Within ML-r2SCAN, the (001) surface of Mn2Cs3As2 (I4/mmm) is found to have a surface energy γ of 0.07 J m⁻². the V$_{6}$AsSe$_{5}$ (30$\bar{3}$2) surface (P$\bar{6}$2m, no. 189) was studied in ML-r²SCAN+rVV10, where its surface energy γ equals 1.25 J m⁻².